Predictions of a model fitted to DFT for known or invented materials (not simulated directly)

1. InSiTe3 [P-31m], F interstitial: an ML model of the study of a defect (r2SCAN+rVV10, against HSE06's band edges) (remark: further charges may be stable) defect's formation energy in mid-gap, under the growth that favours it 1.22 eV
2. LiFeV2O7 [Cc], Ge on V's site, in the growth that favours it most: ML-r2SCAN with HSE06 band edges (remark: further charges may be stable) formation energy with Fermi level in mid gap 1.40 eV
3. Ge2TeSe [Pm], C interstitial: an ML model of the study of a defect (r2SCAN+rVV10, against HSE06's band edges) (remark: further charges may be stable) defect's formation energy in mid-gap, under the growth that favours it 2.65 eV
4. Cu2MgSiTeSe3 [Cm], Al on Te's site, in the growth that favours it most: ML-r2SCAN with HSE06 band edges (remark: further charges may be stable) formation energy with Fermi level in mid gap 3.39 eV
5. As2Te2Se [R-3m], Ru interstitial: an ML model of the study of a defect (r2SCAN+rVV10, against HSE06's band edges) (remark: further charges may be stable) defect's formation energy in mid-gap, under the growth that favours it 2.14 eV
6. SiSeF8 [F-43m], O on F's site, in the growth that favours it most: ML-r2SCAN with HSE06 band edges (remark: further charges may be stable) formation energy with Fermi level in mid gap 1.36 eV
7. BeSr4Te5 [I-4], Sr-on-Te antisite, at the allowed chemical potentials that minimize its formation energy: ML-r2SCAN+rVV10 with HSE06 band edges (remark: further charges may be stable) formation energy with Fermi level in mid gap 3.39 eV
8. Mg3Li18SrTe12S3 [Pc], Te-site Cl, at the allowed chemical potentials that minimize its formation energy: ML-r2SCAN+rVV10 with HSE06 band edges (remark: further charges may be stable) formation energy with Fermi level in mid gap 0.64 eV